Learned estimates of DFT results (not simulated directly)

Q: What does ML-r2SCANh give for a neutral O vacancy in SbO(AsO4) [P4/n] (O-rich)?
A: The E$_{form}$ is 2.3 eV.